Li7H19C18O23 (P2/m) was studied in ML-r²SCAN+rVV10 shifted to the HSE06 gap, where its refractive index n (λ = 589 nm) equals 1.76. Within ML-r²SCAN shifted to the HSE06 gap, monoclinic Gd3Si2O6Cl5 (C2/m, no. 12) is found to have a refractive index n (λ = 589 nm) of 1.74. AlInHgGeAs4 (F-43m) was studied in ML-r²SCAN+rVV10 shifted to the HSE06 gap, where its refractive index n (λ = 589 nm) equals 4.03. Within ML-r²SCAN+rVV10 shifted to the HSE06 gap, C5H9N2O8Sc (C2221) is found to have a refractive index n (λ = 589 nm) of 1.61. Within ML-r²SCAN shifted to the HSE06 gap, triclinic Mn4SiPtO12 (P1, no. 1) is found to have a refractive index n (λ = 589 nm) of 2.83. monoclinic B15H11AsOCr2 (Cc, no. 9) was studied in ML-r²SCAN+rVV10 shifted to the HSE06 gap, where its refractive index n (λ = 589 nm) equals 2.53. orthorhombic copper palladium oxide (CuPd3O4) (Pnnm, no. 58) was studied in ML-r²SCAN+U shifted to the HSE06 gap, where its refractive index n (λ = 589 nm) equals 3.25. Within ML-r²SCAN+rVV10 shifted to the HSE06 gap, tetragonal PdNpKSCl8 (I-4m2, no. 119) is found to have a refractive index n (λ = 589 nm) of 2.19. monoclinic sodium lithium rhodium oxide (NaLi2Rh3O6) (C2/m, no. 12) was studied in ML-r²SCAN shifted to the HSE06 gap, where its refractive index n (λ = 589 nm) equals 2.51. Within ML-r²SCAN shifted to the HSE06 gap, cubic MoMgSrBaO6 (F-43m, no. 216) is found to have a refractive index n (λ = 589 nm) of 2.24. triclinic silver gallium chloride (AgGaCl4) (P-1, no. 2) was studied in ML-r²SCAN+rVV10 shifted to the HSE06 gap, where its refractive index n (λ = 589 nm) equals 1.81. Within ML-r²SCAN shifted to the HSE06 gap, trigonal SrBa3Cl4F4 (P-3m1, no. 164) is found to have a refractive index n (λ = 589 nm) of 1.67. Within ML-r²SCAN+rVV10 shifted to the HSE06 gap, CsSrI3 (Pm-3m) is found to have a refractive index n (λ = 589 nm) of 1.83. HgLa2F8 (P-4m2) was studied in ML-r²SCAN shifted to the HSE06 gap, where its refractive index n (λ = 589 nm) equals 1.64. monoclinic In3GdSi2S3O7 (P2_1/c, no. 14) was studied in ML-r²SCAN shifted to the HSE06 gap, where its refractive index n (λ = 589 nm) equals 2.16. Within ML-r²SCAN+U shifted to the HSE06 gap, triclinic tin iron neptunium oxide (SnFeNpO5) (P-1, no. 2) is found to have a refractive index n (λ = 589 nm) of 2.44.